Values estimated by a neural network for possibly hypothetical materials

When Na2UThP4 (space group I-4m2) is calculated with ML-r2SCAN, the me* (∥ ab) is 8.0 m0. We ran ML-HSE06 + spin-orbit coupling on Si0.0625Ge0.9375/Si0.6875Ge0.3125 on Ge(001) and found that its estimated Eg(Si0.6875Ge0.3125) is 0.563 eV.